Estimates from a network trained on simulations:

When Cs3W12O36(AsO4) (I23) is calculated with ML-r²SCAN+U, the shear modulus G is 41.1 GPa.

We ran ML-r²SCAN+U+rVV10 on Cu3CaV4O14 (P1) and found that its shear modulus G is 31.8 GPa.

When Cs3Ge9Sb4Ir8 (R3m) is calculated with ML-r2SCAN, the shear modulus G is 30.3 GPa.

When ordered Cd0.2Mg0.8S (I-4) is calculated with ML-r2SCAN, the shear modulus G is 20.8 GPa.

We ran ML-r²SCAN+rVV10 on germanium(II) selenide (GeSe) (Pmn21) and found that its shear modulus G is 19.3 GPa.

When Nb6DyN (P-31c) is calculated with ML-r2SCAN, the shear modulus G is 46.3 GPa.

We ran ML-r2SCAN on AlCu3Pd4W4 (Cm) and found that its shear modulus G is 90 GPa.

When VGeTe3 (Cc) is calculated with ML-r²SCAN+rVV10, the shear modulus G is 18.2 GPa.

When LaAu2GaGe (P4/nmm) is calculated with ML-r2SCAN, the shear modulus G is 40.0 GPa.

We ran ML-r2SCAN on Ce3InPo6 (Cmc21) and found that its shear modulus G is 15.0 GPa.

When K2CeMgSe4 (P2/m) is calculated with ML-r²SCAN+rVV10, the shear modulus G is 21.9 GPa.

We ran ML-PBEsol on MnCo7Ge8 (R-3m) and found that its shear modulus G is 82 GPa.

When HfNb3Ag2Se12 (Cmmm) is calculated with ML-r²SCAN+rVV10, the shear modulus G is 23.5 GPa.

When TaAlZnGa5Ni2 (P-1) is calculated with ML-r2SCAN, the shear modulus G is 63 GPa.

When Sr2Bi3V3O14 (P-1) is calculated with ML-r2SCAN, the shear modulus G is 28.9 GPa.

We ran ML-r2SCAN on CoPt3Cu2 (P4/mmm) and found that its shear modulus G is 80 GPa.

We ran ML-r²SCAN+rVV10 on Ge7TiO16 (Cmmm) and found that its shear modulus G is 145 GPa.

When Y3Al4Ga2Sb2Au (P4/nmm) is calculated with ML-r2SCAN, the shear modulus G is 34.0 GPa.

We ran ML-PBEsol on Cs48H16Pd7Au (P4mm) and found that its shear modulus G is 4.10 GPa.

We ran ML-r2SCAN on Cu6ZnSi (Fm-3m) and found that its shear modulus G is 52 GPa.

When Ta4Hg2TeS7 (P4/mbm) is calculated with ML-r²SCAN+rVV10, the shear modulus G is 22.1 GPa.

We ran ML-r²SCAN+rVV10 on LiBaYSe3 (Cmcm) and found that its shear modulus G is 27.2 GPa.

We ran ML-r2SCAN on Ba8Ti10N21 (Cm) and found that its shear modulus G is 46.3 GPa.

We ran ML-r²SCAN+rVV10 on Sr11Zr5Cr2Sn4N22 (Cc) and found that its shear modulus G is 59 GPa.

We ran ML-r2SCAN on TcOCl2 (Immm) and found that its shear modulus G is 28.2 GPa.

When Ti2TaSe6 (C2/m) is calculated with ML-r²SCAN+rVV10, the shear modulus G is 24.6 GPa.

We ran ML-r²SCAN+U+rVV10 on WCrO6 (P-1) and found that its shear modulus G is 36.7 GPa.

When Li6PoO6 (R-3m) is calculated with ML-r2SCAN, the shear modulus G is 42.9 GPa.

When ThTi4C4Ga (R-3m) is calculated with ML-r2SCAN, the shear modulus G is 105 GPa.

When LiPdF3 (Pm-3m) is calculated with ML-r2SCAN, the shear modulus G is 30.8 GPa.

When BaMgPdGa2 (Imm2) is calculated with ML-r2SCAN, the shear modulus G is 22.2 GPa.

We ran ML-PBEsol on La2ScAl30Rh6 (Cmcm) and found that its shear modulus G is 67 GPa.